Q: What does ML-RPBE give for the (13-1) surface of Nd3Mn4Co4 [P2/m]?
A: The CO adsorption energy (RPBE) is -2.1 eV.

Task: estimate the ML-r²SCAN result for the (20-1) surface of Rh8Al2Sb [C2/m].
Answer: adsorption energy E_ads of H at the r2SCAN level -0.7 eV

Task: estimate the ML-RPBE result for a (0001) slab of Ti3VC2Sb2 [P3m1, #156].
Answer: adsorption energy of atomic carbon at the GGA-RPBE level 2.5 eV

Task: estimate the ML model of the study of adsorption in HSE06 (starting from r2SCAN's structures) result for the (100) surface of Ca3Zn2Sn7 [P-4].
Answer: hydrogen adsorption energy calculated with the HSE06 hybrid functional 0.0 eV

Q: What does an ML model of the study of adsorption in HSE06+D4 (starting from r2SCAN's structures) give for a (112) slab of LaAgInGa2 [I-4m2, #119]?
A: The HSE06+D4 adsorption energy of sulfur is -1.9 eV.

Task: estimate the ML-BEEF-vdW, on RPBE's structures result for a (10-11) slab of Cs16InHg8Pb7 [P6/mmm, #191].
Answer: ΔE_ads of H* (DFT, BEEF-vdW) 0.0 eV

Task: estimate the ML-r²SCAN result for a (10-10) slab of PtSb [P63/mmc, #194].
Answer: adsorption energy E_ads of H at the r2SCAN level -0.2 eV

Task: estimate the ML model of the study of adsorption in HSE06 (starting from r2SCAN's structures) result for a (001) slab of Zr5Ga9Si3Ge3 [P21/m, #11].
Answer: energy of adsorption of CO from the Heyd–Scuseria–Ernzerhof (HSE06) functional -0.8 eV

Q: What does ML-RPBE give for a (120) slab of Ba2Al2Se5 [Aea2, #41]?
A: The adsorption energy of atomic hydrogen at the GGA-RPBE level is 1.1 eV.

Task: estimate the ML-RPBE result for a (001) slab of PtHfS4 [P2/m, #10].
Answer: adsorption energy of atomic nitrogen at the GGA-RPBE level 2.1 eV

Q: What does ML-RPBE give for a (103) slab of SnSb [I4mm, #107]?
A: The adsorption energy of atomic hydrogen at the GGA-RPBE level is 0.2 eV.

Task: estimate the ML-RPBE result for a (101) slab of RbRa4O5 [C2/m, #12].
Answer: adsorption energy of atomic hydrogen at the GGA-RPBE level -1.5 eV

Q: What does an ML model of the study of adsorption in HSE06+D4 (starting from r2SCAN+rVV10's structures) give for the (001) surface of BaGa6Sn2GeS8 [I-42d]?
A: The HSE06+D4 adsorption energy of oxygen is 0.8 eV.

Task: estimate the ML-RPBE result for a (010) slab of Zr2Ni2Pb [Cmmm, #65].
Answer: OH adsorption energy (RPBE) -1.4 eV

Q: What does an ML model of the study of adsorption in HSE06+D4 (starting from r2SCAN+rVV10's structures) give for a (01-14) slab of SrCu2P2 [P-3m1, #164]?
A: The ΔE_ads(CO) at the HSE06-D4 level is -0.8 eV.

Task: estimate the ML-r²SCAN result for the (010) surface of Ir5Co24 [Amm2].
Answer: adsorption energy E_ads of S at the r2SCAN level -2.4 eV